Estimated by a model fitted to DFT

Q: What does surrogate r2SCAN+rVV10 give for a film of cubic V₃Sb(100) on cubic CoSi(100)?
A: The work of separation (WoS) is 3.7 J/m2.

Q: What does surrogate r2SCAN+rVV10 give for a film of cubic Mo₃Si(100) on rhombohedral HgIn(011̄2)?
A: The work of separation (WoS) is 2.4 J/m2.

Q: What does surrogate r2SCAN+rVV10 give for a film of orthorhombic PdSi(101) on orthorhombic Cs₂S(001) (remark: this method failed a lab check: work of separation)?
A: The work of separation (WoS) is 0.8 J/m2.

Task: estimate the surrogate r2SCAN+rVV10 result for Fm-3m Rh(110) on P6/mmm YCu5(11-21).
Answer: work of separation (WoS) 4 J/m2

Task: estimate the surrogate r2SCAN+rVV10 result for a film of rhombohedral CsGeI₃(112̄0) on cubic TiCoSb(110).
Answer: work of separation (WoS) 1.3 J/m2

Q: What does surrogate r2SCAN+rVV10 give for a film of orthorhombic Fe₃Al₂Si₄(010) on monoclinic MoTe₂(001)?
A: The work of separation (WoS) is 0.9 J/m2.

Q: What does surrogate r2SCAN+rVV10 give for a film of tetragonal Ca₂ZnN₂(110) on orthorhombic CaSO₄(001)?
A: The work of separation (WoS) is 0.6 J/m2.

Q: What does surrogate r2SCAN+rVV10 give for a film of orthorhombic ZrGe₂(010) on cubic HfRu(100)?
A: The work of separation (WoS) is 4.2 J/m2.

Q: What does surrogate r2SCAN+rVV10 give for a film of hexagonal TaB₂(101̄1) on hexagonal BN(0001) (remark: this method failed a lab check: work of separation)?
A: The work of separation (WoS) is 0.3 J/m2.

Q: What does surrogate r2SCAN+rVV10 give for a film of orthorhombic TaB(010) on cubic RuGe(100) (remark: this method failed a lab check: work of separation)?
A: The work of separation (WoS) is 4.6 J/m2.

Q: What does surrogate r2SCAN+rVV10 give for Im-3m Ra(110) on P-3m1 Er2O2Se(01-11) (remark: this method failed a lab check: work of separation)?
A: The work of separation (WoS) is 1 J/m2.

Q: What does surrogate r2SCAN+rVV10 give for CuAu(101) on Al-ended LiAlO2(101) (γ-LiAlO2 structure) (remark: this method failed a lab check: a work of adhesion's change between two substrates)?
A: The interfacial cleavage energy is 1.2 J/m2.